Estimated by a model fitted to DFT

formula, case, functional, remark, ε(+1/0) − E_V [eV]
monoclinic HfO2, interstitial Co beside Ba replacing a Hf atom, ML-estimated HSE06, shallow levels aren't counted, 1.85